Machine-learning estimates, not calculations

Formula	Symmetry	System	Theory	Remark	Result
m-hafnia	-	Co_{i}–N_{i} center	ML-HSE06	shallow levels aren't counted	transition level above valence band (-3/-4) 5.58 eV
monoclinic zirconium dioxide	P21/c, no. 14	vacancy-mediated iodine diffusion on the oxygen sublattice, q = +1	ML-predicted r²SCAN	-	migration barrier 2.85 eV